TaVO5 (No. 19) by ML-DFT-HSE06 => estimated energy gap 3.77 eV
copper(II) metavanadate(010) (No. 2) by ML-RPBE => energy of carbon adsorption with the revised Perdew–Burke–Ernzerhof (RPBE) functional 4.45 eV
Y5Sc2ZnPSe5(001) (No. 10) by ML-DFT-r2SCAN => workfunction 3.31 eV
AlAsSb (Sb fraction 0.1875)/In0.4375Al0.1875Ga0.375P heterojunction grown on GaAs(110) by ML-HSE06 + SOC (remark: this method failed a lab check) => band offset VBM(AlAs0.8125Sb0.1875) − VBM(In0.4375Al0.1875Ga0.375P) 0.44 eV